Estimates, from a fitted model

# ML-estimated E_g [electron volts]; ML-estimated room-temperature thermal conductivity [W/(m K)]; ML-estimated Debye characteristic temperature [K]
Sr0.4Ni0.6O2 is 1.0 5.4 386
BaGa2PbSe6 is 2.0 0.470 187
Sr2Sb2Ba3O2 is 1.2 1.11 206
RbLiSiO3 is 6.9 1.81 437
Cs2Bi is 0.19 0.56 99.7
K2CeZr2S7 is 1.5 1.14 258
BaLa1.95Pr0.05Ti3O10 is 3.4 1.50 457
Al0.97In0.03P is 2.5 31.5 513
SmTm0.08Al0.92O3 is 6.4 4.51 578
LiY3PbS6 is 2.2 1.08 274
Na1.8K1.2CuF6 is 3.1 1.78 347
Sr2CuO2Cl1.9Br0.1 is 2.0 3.07 306
LiTa3Se0.4S1.6O12 is 3.9 2.23 354
CeTeF is 1.7 2.12 249
BaTlGe0.1V0.9O4 is 3.2 1.12 239
HoSBr is 3.7 2.40 188
Na5AlS4 is 3.6 1.81 316
Sn0.99Zn0.01O2 is 3.8 72 550
Zn0.94Hg0.06Ga2Se4 (I-4, tetragonal) is 2.4 2.61 253
RhAs2O4F is 2.2 3.36 269
Rb3CsGd2O5 is 3.8 1.09 232
WPt2O6 is 1.3 14.3 382
RbCd4In2.5Tm2.5Se12 is 1.9 0.98 178
Cs3MoBrO4 is 4.3 0.82 159
CsNa2O6 is 1.8 1.12 229
K3Ag8Bi2B3O13 is 2.3 0.63 232
Gd2ZnO4 is 4.6 3.53 367
Ag2SnZr3Se9 is 0.8 0.82 197
CaFe4Cu3O12 is 0.22 5.8 589
Zn2PbSe2 is 1.3 1.36 183
PbO0.5Se0.3325Te0.0175S0.15 is 0.9 0.77 163
Ir6In32Se21 is 0.9 1.07 194